Rough figures, taken from calculations and perturbed at random

Task: estimate the approximate HSE06 result for Ti substituting for Hf paired with one Al atom in place of a host Hf atom at nearest-neighbour distance in HfZrO4 in Pc (an ordered alloy) (remark: Al_Hf–Ti_Hf can rearrange into a lower defect).
Answer: binding energy (positive if they attract) (Al_Hf(0) + Ti_Hf(0) → Al_Hf–Ti_Hf(0)) 0.24 eV

Q: What does approximate HSE06 give for Ga occupying one Zr site as a nearest neighbour of the Ti-on-Zr substitution in monoclinic ZrO2?
A: The complex binding energy, Ga_Zr(-1) + Ti_Zr(0) → Ga_Zr–Ti_Zr(-1) is 0.19 eV.

Q: What does approximate HSE06 give for a missing Al atom beside Si in place of one Al atom in corundum (Al2O3) (remark: Si_Al–v_Al can rearrange into a lower defect; v_Al can rearrange into a lower defect)?
A: The neutral binding energy is 6.68 eV.

Q: What does approximate HSE06 give for N on O's site next to S on O's site in wurtzite ZnO (remark: N_O–S_O can rearrange into a lower defect)?
A: The binding energy with the Fermi level at mid-gap is 0.56 eV.

Task: estimate the approximate HSE06 result for interstitial H beside a missing Ge atom in diamond-cubic Ge in Fd-3m.
Answer: binding energy associated with v_Ge(-2) + H_i(+1) → v_Ge–H_i(-1) 2.35 eV

Task: estimate the approximate HSE06 result for the first-neighbour pair formed by Si at a site normally held by Al and the Zr-on-Al substitution in wurtzite AlN.
Answer: binding energy (positive if they attract) (Si_Al(+1) + Zr_Al(-1) → Si_Al–Zr_Al(0)) 0.48 eV

Q: What does approximate HSE06 give for Al replacing a C atom next to a Mg atom occupying a C site in cubic diamond (C)?
A: The binding energy for Al_C(-1) + Mg_C(+1) → Al_C–Mg_C(0) is 4.01 eV.

Task: estimate the approximate HSE06 result for Ge at an In site next to a Ge_In substitution in bixbyite In2O3 in Ia-3.
Answer: binding energy (positive if they attract) (Ge_In(+1) + Ge_In(+1) → Ge_In–Ge_In(+2)) -0.14 eV

Task: estimate the approximate HSE06 result for Ta on W's site next to a vacancy of W in 2H-WSe2 in P63/mmc.
Answer: association energy for Ta_W(-1) + v_W(0) → Ta_W–v_W(-1) 0.2 eV

Task: estimate the approximate HSE06 result for C on N's site next to interstitial H in β-Si3N4.
Answer: energy lowering upon pairing, C_N(-1) + H_i(-1) → C_N–H_i(-2) -0.13 eV

Task: estimate the approximate HSE06 result for one Al atom in place of a host Hf atom and an extra Cu atom between lattice sites side by side in monoclinic HfO2 in P21/c.
Answer: binding energy (positive if they attract) (Al_Hf(-1) + Cu_i(-1) → Al_Hf–Cu_i(-2)) 0.51 eV

Task: estimate the approximate HSE06 result for Sn on Ga's site next to Sn on Ga's site in wurtzite GaN.
Answer: binding energy (positive if they attract) (between neutral defects) -0.35 eV

Task: estimate the approximate HSE06 result for a complex of Al at a Mg site and substitutional Ga on the Mg sublattice in rock-salt MgO.
Answer: binding energy for all-neutral constituents 1.03 eV

Q: What does approximate HSE06 give for an aluminum atom occupying a silicon site paired with a carbon vacancy in zinc-blende SiC?
A: The defect-pair binding energy for Al_Si(-1) + v_C(+1) → Al_Si–v_C(0) is 1.47 eV.

Q: What does approximate HSE06 give for Zn substituting for Ga beside S replacing a P atom in 3C-GaP?
A: The binding energy at E_F = mid-gap is 0.11 eV.

Q: What does approximate HSE06 give for lithium replacing a gallium atom beside aluminum in place of one gallium atom in β-Ga2O3?
A: The binding energy of the pair in charge state -2 is 0.49 eV.